Machine-learning estimates, not calculations

Crystal & Functional & Remark & Work of separation [J/m²] \\
\hline
R-3m KDyS2(0001) on Fm-3m LiBr(110) & ML-estimated r2SCAN+rVV10 & - & 0.28 \\
film of orthorhombic NiB (110) on cubic SrS (100) & ML-estimated r2SCAN+rVV10 & this method failed a lab check: work of separation & 1.09 \\
R-3 CaPtF6(01-12) on Fm-3m PbTe(110) & ML-estimated r2SCAN+rVV10 & - & 0.52 \\
film of cubic TmMg (100) on orthorhombic AlGaN$_2$ (110) [wurtzite (10-10)] & ML-estimated r2SCAN+rVV10 & this method failed a lab check: work of separation & 2.97 \\
film of rhombohedral Ba$_2$PCl (10-14) on tetragonal NiF$_2$ (100) & ML-estimated r2SCAN+rVV10 & - & 0.84 \\
P-43n Ag3PO4(110) on Pnnm OsSb2(010) & ML-estimated r2SCAN+rVV10 & - & 1.26 \\
film of rhombohedral LaCuO$_3$ (01-12) on cubic HoTl (110) & ML-estimated r2SCAN+rVV10 & - & 5.66 \\
film of hexagonal Mg (0001) on SnSe (100) (Pnma) & ML-estimated r2SCAN+rVV10 & this method failed a lab check: work of separation & 0.52 \\
Pbcn Rh2O3(010) on P-3m1 CaMg2Sb2(10-11) & ML-estimated r2SCAN+rVV10 & - & 1.76 \\
film of tetragonal V$_3$B$_2$ (100) on rhombohedral Ni$_3$S$_2$ (10-11) & ML-estimated r2SCAN+rVV10 & - & 3.9 \\
film of tetragonal KrF$_2$ (101) on monoclinic Ga$_2$O$_3$ (100) & ML-estimated r2SCAN+rVV10 & - & 0.23 \\
Fm-3m Ir(100) on R-3 CaSnO3(10-14) & ML-estimated r2SCAN+rVV10 & this method failed a lab check: work of separation & 2.04 \\